Ca5 Ga6 O14 (Cc) by ML-DD-r2SCANH with spin-orbit coupling => estimated band gap 6.26 eV
La2 Nb3 S2 Si2 Sr1 Te6 (Pna2<sub>1</sub>) by ML-HSE06 => estimated band gap 0.07 eV
BiP4O12 (C2/c) by ML-HSE06 => estimated band gap 0.26 eV
Lu7P2Bi2 (Fd-3m) by ML-HSE06 => estimated band gap 0.00 eV
F6 Sb1 W1 (P-1) by ML-HSE06 => estimated band gap 2.05 eV
Ca2ZnBN3 (P63/mmc) by ML-HSE06 => estimated band gap 2.05 eV
Cr3 O24 Pt3 Sn3 W2 (P-31m) by ML-HSE06 => estimated band gap 0.50 eV
Al3 F22 Tl5 (P1) by ML-HSE06 => estimated band gap 3.36 eV
Hf7 O16 Si1 (P1) by ML-G0W0 with spin-orbit coupling => estimated band gap 6.64 eV
Cs1 Pt1 S3 U1 (R-3) by ML-HSE06 => estimated band gap 0.73 eV
Ba2 O6 Pt1 Pu1 (C2/m) by ML-HSE06 => estimated band gap 2.08 eV
Al6 Cu6 Ga5 Ir7 (I-42m) by ML-HSE06 => estimated band gap 0.00 eV
Se6 Sn2 Ti1 (C2/m) by ML-HSE06 => estimated band gap 0.62 eV
tin dichloride (C2/m) by ML-HSE06 => estimated band gap 3.26 eV
Br1 Cl4 K5 (R-3m) by ML-HSE06 => estimated band gap 5.82 eV
Ca1 La2 Se4 (I-42d) by ML-HSE06 => estimated band gap 2.63 eV